These calculated values have been blurred a little, so none is exact

According to approximate HSE06 hybrid DFT, Ga on Ge's site next to Ga on Ge's site in diamond-cubic Ge (Fd-3m) (remark: Ga_Ge–Ga_Ge(0) may not be converged; Ga_Ge–Ga_Ge(-1) may not be converged) has a transition level ε(0/-1) measured from the VBM of -0.41 eV.
At the approximate HSE06 hybrid DFT level, V_N in wurtzite aluminum nitride (P6_3mc, No. 186) shows a transition level ε(+1/0) measured from the VBM of 4.85 eV.
At the approximate HSE06 hybrid DFT level, the N_O-Ge_Al associate in corundum (alumina) shows a transition level ε(0/-2) measured from the VBM of 5.79 eV.
According to approximate HSE06 hybrid DFT, the Sn_Si-Pt_Si associate in diamond cubic silicon has a transition level ε(+1/0) measured from the VBM of 0.59 eV.
At the approximate HSE06 hybrid DFT level, the V_Si-F_O associate in zircon (ZrSiO4) (remark: F_O–v_Si(+1) can rearrange into a lower defect; the host may rearrange around F_O–v_Si(+1); F_O–v_Si can rearrange into a lower defect) shows a transition level ε(+1/0) measured from the VBM of 1.92 eV.
At the approximate HSE06 hybrid DFT level, the Sr_Hf-Sr_Hf associate in ordered Hf0.5Zr0.5O2 (Pc, No. 7) (ordered alloy phase) (remark: the host may rearrange around Sr_Hf–Sr_Hf(0)) shows a transition level ε(0/-2) measured from the VBM of 0.67 eV.
According to approximate HSE06 hybrid DFT, the N_O-N_O associate in monoclinic hafnium oxide (P2_1/c, No. 14) has a transition level ε(+3/+2) measured from the VBM of 1.78 eV.
According to approximate HSE06 hybrid DFT, the Mg_Sc-Al_Sc associate in bixbyite scandium oxide has a transition level ε(0/-1) measured from the VBM of 1.35 eV.